Surrogate-model predictions

Formula, Functional, Work of separation [J/m²]
P3121 GaAsO4(0001) on P-3m1 MgAl2C2(0001), ML-estimated r2SCAN+rVV10, 1.74